At the ML-r²SCAN+D3 level, a-Se13Si19Te68 (remark: a learned potential made the glass) shows a ΔE_f of 0.0 eV per atom.